Estimates for ideal, clean interfaces

Calculations on the TaGe2(0001) (P6222)/HfSe2(0001) (P-3m1) interface with ML-r²SCAN+rVV10 (remark: this method failed a lab check: work of separation) yield a work of separation W_sep of 0.68 J m-2.